Surrogate-model predictions

Sn (101) grown on PtO₂ (010) was studied in ML-predicted r2SCAN+rVV10 (remark: this method failed a lab check: work of separation), where its work of separation equals 2.89 J/m².

Within ML-predicted r2SCAN+rVV10, I4/mmm TaNi2(110) on P63/mmc Co(0001) is found to have a work of separation of 4.58 J/m².

Within ML-predicted r2SCAN+rVV10, the La (111)/V-terminated VB₂ (0001) (aluminium diboride structure) interface (remark: this method has passed no lab check, and failed one on pairs that react) is found to have a work of separation of 3.08 J/m².

Within ML-predicted r2SCAN+rVV10, ZnGa₂O₄ (100) grown on SrS₂ (112) is found to have a work of separation of 1.55 J/m².